{"compound": "PtSn on ZnO(0001)", "method": "ML-DFT-r2SCAN", "interface energy [J/m²]": 1.30}
{"compound": "La3In on N-terminated diamond(110)", "method": "ML-DFT-r2SCAN", "interface energy [J/m²]": 3.95}
{"compound": "YB12/4H-SiC (0001)", "method": "ML-DFT-r2SCAN", "interface energy [J/m²]": 1.52}
{"compound": "Zr2Ga/AlGaSb2 (001)", "method": "ML-DFT-r2SCAN", "interface energy [J/m²]": 0.26}
{"compound": "Pd3Sn/6H-SiC (000-1)", "method": "ML-DFT-r2SCAN", "interface energy [J/m²]": 0.99}
{"compound": "Dy on 3C-SiC(110)", "method": "ML-DFT-r2SCAN", "interface energy [J/m²]": 0.79}
{"compound": "NiGa/Si (001)", "method": "ML-DFT-r2SCAN", "interface energy [J/m²]": 0.63}
{"compound": "NiZn on GaAs(110)", "method": "ML-DFT-r2SCAN", "interface energy [J/m²]": 0.99}
{"compound": "TaC on β-Ga2O3(100)", "method": "ML-DFT-r2SCAN", "interface energy [J/m²]": 0.50}
{"compound": "Ca5Ag3 on GaP(001)", "method": "ML-DFT-r2SCAN", "interface energy [J/m²]": -1.11}
{"compound": "Ti2In5 on AlGaN2(0001)", "method": "ML-DFT-r2SCAN", "interface energy [J/m²]": 0.76}
{"compound": "Ti2In5/Ga2AsP (001)", "method": "ML-DFT-r2SCAN", "interface energy [J/m²]": 0.66}
{"compound": "NbH2/GaAs (001)", "method": "ML-DFT-r2SCAN", "interface energy [J/m²]": 1.05}
{"compound": "Hf5Ge3/InGaP2 (001)", "method": "ML-DFT-r2SCAN", "interface energy [J/m²]": -0.10}
{"compound": "Sc3CoC4 on AlGaAs2(001)", "method": "ML-DFT-r2SCAN", "interface energy [J/m²]": -0.16}
{"compound": "WSi2 on Ga2AsSb(001)", "method": "ML-DFT-r2SCAN", "interface energy [J/m²]": 1.91}